Estimates, from a fitted model

# ML-estimated Debye temperature [K]; ML-estimated formation enthalpy [eV/atom]
Fe0.9Co0.1Sb2S4 | 241, -0.37
HgBi2O4 | 177, -1.0
W2FeBrO5 | 279, -1.8
La0.8Ce0.2Al4Si2Rh | 409, -0.67
SiGe2P3 | 327, -0.17
P12Os4Pb | 453, -0.46
CsSnAsSe4 | 141, -0.60
YLaRh | 171, -0.62
K9Nb3MnS14 | 213, -1.3
As4Ba3Mg3 | 262, -1.1
Ru3C | 452, 0.07
LuCo2B2C | 423, -0.49
DyCrC2 [#194] | 511, -0.43
NdAgP2 | 324, -0.9
CoNi2Te2 | 220, -0.20
O3Pr | 348, -2.4
Sb1.9As0.1S3 | 211, -0.27
Zr0.48Hf0.52As1.58Se0.39 | 329, -1.0
Ni6Nb6C | 414, -0.34
Sr2CuTe0.51W0.49O6 | 394, -2.3
GaRhSi | 385, -0.61
Zn0.4S0.6 | 323, -0.71
MgAu2 | 188, -0.43
PO2 | 350, -2.2